Estimates for ideal, clean interfaces

* lanthanum oxyorthosilicate (100) covered by nickel (111): ML-predicted r2SCAN+rVV10 (remark: this method failed a lab check: a work of adhesion's change between two substrates) interfacial cleavage energy 1.22 J/m^2
* monoclinic Nb2Se (100)/tetragonal tin dioxide (110) stack: ML-predicted r2SCAN+rVV10 (remark: this method failed a lab check: work of separation) work of separation (WoS) 1.61 J/m^2
* ceria (110) covered by iridium (111): ML-predicted r2SCAN+rVV10 (remark: this method failed a lab check: a work of adhesion's change between two substrates) interfacial cleavage energy 1.45 J/m^2
* Fm-3m Co2MnGe(110) on P63/mmc Ti3Al(0001): ML-predicted r2SCAN+rVV10 work of separation (WoS) 4.61 J/m^2
* hexagonal niobium digermanide (10-11)/cubic LaRu2 (111) stack: ML-predicted r2SCAN+rVV10 work of separation (WoS) 3.1 J/m^2
* yttrium fluoride (001) covered by lanthanum (001): ML-predicted r2SCAN+rVV10 (remark: this method failed a lab check: a work of adhesion's change between two substrates) interfacial cleavage energy 1.01 J/m^2
* Ag(001) on IrO2(110) (rutile structure): ML-predicted r2SCAN+rVV10 (remark: this method has passed no lab check, and failed one on pairs that react) interfacial cleavage energy 1.82 J/m^2
* zirconium carbide (110) covered by titanium (0001): ML-predicted r2SCAN+rVV10 (remark: this method has passed no lab check, and failed one on pairs that react) interfacial cleavage energy 4.89 J/m^2
* Pnma SrRuO3(100) on P63/mmc Tc(0001): ML-predicted r2SCAN+rVV10 work of separation (WoS) 2.68 J/m^2
* trigonal CaCd2As2 (0001)/tetragonal copper tungsten sulfide (001) stack: ML-predicted r2SCAN+rVV10 work of separation (WoS) 0.39 J/m^2
* cubic TiRu (110)/cubic NdPt2 (110) stack: ML-predicted r2SCAN+rVV10 work of separation (WoS) 3.88 J/m^2
* cubic HoTl (110)/cubic yttrium phosphide (100) stack: ML-predicted r2SCAN+rVV10 work of separation (WoS) 1.31 J/m^2
* yttrium monosilicide (010) covered by cobalt (0001): ML-predicted r2SCAN+rVV10 (remark: this method has passed no lab check, and failed one on pairs that react) interfacial cleavage energy 2.71 J/m^2
* diniobium carbide (01−12) covered by palladium (001): ML-predicted r2SCAN+rVV10 (remark: this method has passed no lab check, and failed one on pairs that react) interfacial cleavage energy 4.17 J/m^2
* orthorhombic SrSi6N8 (010)/silica (001) (P43212) stack: ML-predicted r2SCAN+rVV10 work of separation (WoS) 2.89 J/m^2
* cubic thorium (111)/hexagonal ruthenium (10-10) stack: ML-predicted r2SCAN+rVV10 work of separation (WoS) 4.63 J/m^2
* rhombohedral aluminum fluoride (10-14)/trigonal silica (10-11) stack: ML-predicted r2SCAN+rVV10 work of separation (WoS) 2.01 J/m^2
* lanthanum scandate (010) covered by barium (110): ML-predicted r2SCAN+rVV10 (remark: this method failed a lab check: a work of adhesion's change between two substrates) interfacial cleavage energy 1.27 J/m^2
* orthorhombic lanthanum indate (001)/tetragonal copper indium diselenide (110) stack: ML-predicted r2SCAN+rVV10 work of separation (WoS) 1.15 J/m^2
* cubic iron (110)/cubic molybdenum (100) stack: ML-predicted r2SCAN+rVV10 work of separation (WoS) 4.52 J/m^2
* Im-3m Ta(111) on Fm-3m Ir2P(110): ML-predicted r2SCAN+rVV10 work of separation (WoS) 5.35 J/m^2
* cubic LaRu2 (110)/rhombohedral molybdenum disulfide (0001) stack: ML-predicted r2SCAN+rVV10 (remark: this method failed a lab check: work of separation) work of separation (WoS) 1.64 J/m^2
* cubic copper (110)/monoclinic LiTa3O8 (110) stack: ML-predicted r2SCAN+rVV10 (remark: this method failed a lab check: work of separation) work of separation (WoS) 0.79 J/m^2
* cubic ytterbium (100)/rhombohedral Zr3O (10-11) stack: ML-predicted r2SCAN+rVV10 work of separation (WoS) 1.79 J/m^2